Surrogate-model predictions

{"formula": "NaCl-type sodium iodide (110)/t-HfO2 (100) interface", "xc": "ML-estimated r2SCAN+rVV10", "work of separation [J/m²]": 0.7}
{"formula": "CsCl-type TiRe (100)/B1 lanthanum bismuthide (100) interface", "xc": "ML-estimated r2SCAN+rVV10", "work of separation [J/m²]": 2.3}
{"formula": "Fe2P-type palladium silicide (0001)/hexagonal gallium(II) sulfide (0001) interface", "xc": "ML-estimated r2SCAN+rVV10", "remark": "this method failed a lab check: work of separation", "work of separation [J/m²]": 0.9}
{"formula": "trigonal tantalum hemicarbide (01-11)/orthorhombic scandium monogermanide (010) interface", "xc": "ML-estimated r2SCAN+rVV10", "work of separation [J/m²]": 2.5}
{"formula": "Pm-3m SrTl(110) on Pm-3m YB6(111)", "xc": "ML-estimated r2SCAN+rVV10", "work of separation [J/m²]": 1.2}
{"formula": "cubic TmMg (100)/tetragonal dimolybdenum boride (001) interface", "xc": "ML-estimated r2SCAN+rVV10", "work of separation [J/m²]": 3.9}
{"formula": "cerium (111)/Al-ended Ti2AlC (0001) stack", "xc": "ML-estimated r2SCAN+rVV10", "remark": "this method has passed no lab check, and failed one on pairs that react", "work of separation [J/m²]": 2.5}
{"formula": "tetragonal diplatinum silicide (100)/tetragonal zinc cyanamide (110) interface", "xc": "ML-estimated r2SCAN+rVV10", "remark": "this method failed a lab check: work of separation", "work of separation [J/m²]": 0.7}
{"formula": "I4/mmm TaNi2(110) on Cmcm HfTe5(010)", "xc": "ML-estimated r2SCAN+rVV10", "work of separation [J/m²]": 1.6}
{"formula": "hexagonal chromium antimonide (10-10)/orthorhombic palladium monogermanide (111) interface", "xc": "ML-estimated r2SCAN+rVV10", "work of separation [J/m²]": 1.5}
{"formula": "rhombohedral arsenic (0001)/tetragonal tantalum dioxide (100) interface", "xc": "ML-estimated r2SCAN+rVV10", "work of separation [J/m²]": 0.3}
{"formula": "body-centered cubic tungsten (110)/monoclinic arsenic telluride (001) interface", "xc": "ML-estimated r2SCAN+rVV10", "remark": "this method failed a lab check: work of separation", "work of separation [J/m²]": 2.7}
{"formula": "hexagonal scandium diboride (11-20)/cubic ScPtSb (110) interface", "xc": "ML-estimated r2SCAN+rVV10", "remark": "this method failed a lab check: work of separation", "work of separation [J/m²]": 2.6}
{"formula": "face-centered cubic platinum (110)/cubic calcium selenide (100) interface", "xc": "ML-estimated r2SCAN+rVV10", "remark": "this method failed a lab check: work of separation", "work of separation [J/m²]": 1.6}
{"formula": "cubic perovskite potassium tantalate (110)/monoclinic alumina (100) interface", "xc": "ML-estimated r2SCAN+rVV10", "work of separation [J/m²]": 0.9}
{"formula": "P63/mmc Hf2S(10-10) on R3m BaTiO3(11-20)", "xc": "ML-estimated r2SCAN+rVV10", "remark": "this method failed a lab check: work of separation", "work of separation [J/m²]": 1.2}
{"formula": "body-centered cubic molybdenum (100)/hexagonal zinc (10-10) interface", "xc": "ML-estimated r2SCAN+rVV10", "work of separation [J/m²]": 3.6}
{"formula": "P6/mmm HfB2(0001) on R-3m Bi3Se4(0001)", "xc": "ML-estimated r2SCAN+rVV10", "work of separation [J/m²]": 3.5}
{"formula": "tetragonal tantalum phosphide (001)/trigonal Co2AlSi2 (0001) interface", "xc": "ML-estimated r2SCAN+rVV10", "work of separation [J/m²]": 4.8}
{"formula": "cubic iron (110)/orthorhombic nickel monosilicide (011) interface", "xc": "ML-estimated r2SCAN+rVV10", "work of separation [J/m²]": 3.8}
{"formula": "R-3c Ni3C(01-12) on Pm-3m YPd3(111)", "xc": "ML-estimated r2SCAN+rVV10", "work of separation [J/m²]": 3.5}
{"formula": "hexagonal cobalt (0001)/rhombohedral nickel titanate (0001) interface", "xc": "ML-estimated r2SCAN+rVV10", "remark": "this method failed a lab check: work of separation", "work of separation [J/m²]": 0.8}
{"formula": "monoclinic hafnium oxide (10-1)/monoclinic magnesium metavanadate (001) interface", "xc": "ML-estimated r2SCAN+rVV10", "work of separation [J/m²]": 1.6}
{"formula": "orthorhombic Ag2GeS3 (100)/cubic zinc selenide (110) interface", "xc": "ML-estimated r2SCAN+rVV10", "work of separation [J/m²]": 0.3}